ML-r2SCAN with HSE06 band edges gives the point defect Ir(Al) in rhombohedral Al2O3 (R-3c) (remark: further charges may be stable) a (1+/0) donor level above the valence band of 2.8 eV.
ML-r2SCAN+rVV10 with HSE06 band edges predicts that Fe on Ta's site in Ag3TaS4 (P-43m) (remark: further charges may be stable) has a (1+/0) donor level above the valence band of 0.2 eV.
ML-r2SCAN with HSE06 band edges gives the point defect Sb(Sn) in wurtz-stannite Li2CdSnS4 (remark: further charges may be stable) a (1+/0) donor level above the valence band of 2.0 eV.
ML-DD-RSH-CAM gives the point defect Mn(W) in monoclinic Ba3W2O9 (C2/c) (remark: further charges may be stable) a (1+/0) donor level above the valence band of 0.9 eV.